The following values are all machine-learning estimates of the named functional's results, rather than calculations or measurements. Some random noise has been added.

For reference, the surrogate r2SCAN+rVV10 interfacial work of separation for a film of CuAu(101) on rock salt-type TaN(110) with 0.58 ML of Cl at the interface (remark: this method has passed no lab check, and failed one on pairs that react) is about 0.9 J/m2.
This section concerns V(110) on NaF(001) (rock salt structure) with 6.4 N atoms per square nanometre trapped beneath the film (remark: this method failed a lab check: a work of adhesion's change between two substrates), whose relaxed separation work (lower of the values for leaving the impurity on the film or on the substrate) in surrogate r2SCAN+rVV10 is 0.6 J/m².
The surrogate r2SCAN+rVV10 functional places the relaxed separation work for the In(101)/Mo-ended CuAl2-type Mo2B(001) interface with 7.6 atoms of B per square nanometre (remark: this method has passed no lab check, and failed one on pairs that react) at 2.2 J/m2.
Here the work of separation for N-ended ε-Fe2N-type Ta2N(-12-11) coated with Sr(111), with 3.9 atoms/nm² of Al at the boundary (remark: not checked against measurements) is given by surrogate r2SCAN as 1.9 J/m2.
